Dy2Rb3Cl9 has an ML-estimated Debye temperature θ_D of 172 K.